Estimates from a network trained on simulations.

Within ML-r²SCAN, SrTcWSe4O2 (space group Pmm2) is found to have an elastic constant (C11) of 115 GPa.
Within ML-r²SCAN, the magnesium iridium manganese telluride Mg₂Ir₃MnTe₈ (space group R-3m) is found to have an elastic constant (C11) of 105 GPa.
the barium copper fluoride BaCuF₅ (space group C2/m) was studied in ML-r²SCAN, where its elastic constant (C11) equals 96 GPa.
Within ML-r²SCAN, the erbium technetium boride ErTcB₃ (space group P2₁/m) is found to have an elastic constant (C11) of 426 GPa.